Surrogate-model predictions

Calculations on rhombohedral As(0001) grown on hexagonal CuS(0001) with ML-predicted r2SCAN+rVV10 yield a work of separation W_sep of 1.1 J m-2.

Calculations on hexagonal Ta2GaC(0001) grown on Mn5Si3-type Y5Si3(10-10) with ML-predicted r2SCAN+rVV10 yield a work of separation W_sep of 3.8 J m-2.